{"formula": "triclinic Zn2Fe3GaO8", "sg": "P-1", "xc": "ML-r²SCAN+U", "highest longitudinal phonon frequency at gamma [cm-1]": 668}
{"formula": "monoclinic niobium difluoride", "sg": "P21/c", "xc": "ML-r²SCAN+U", "highest longitudinal phonon frequency at gamma [cm-1]": 569}
{"formula": "Dy4CaTeO6", "sg": "P-1", "xc": "ML-r²SCAN", "highest longitudinal phonon frequency at gamma [cm-1]": 610}
{"formula": "monoclinic K2SnHF7", "sg": "P21/m", "xc": "ML-r²SCAN", "highest longitudinal phonon frequency at gamma [cm-1]": 2356}